Machine-learning estimates (not calculations).

With ML-HSE06 + SOC, we obtain for the GaAs0.875P0.125/Al0.625Ga0.375As0.9375Sb0.0625 heterojunction grown on GaAs(110) (remark: this method failed a lab check) a hole barrier from the first layer into the second of 0.2 eV.